Machine-learning estimates, not calculations

We ran ML-r2SCAN on C-site W with an adjacent C vacancy carrying total charge -2 in SiC (4H) and found that its migration energy is 4.14 eV.
We ran estimated HSE06 on a complex of a vacant O site and interstitial N in monoclinic HfO2 (space group P21/c) (remark: shallow levels aren't counted) and found that its ε(+4/+3) referenced to the valence band edge is 1.29 eV.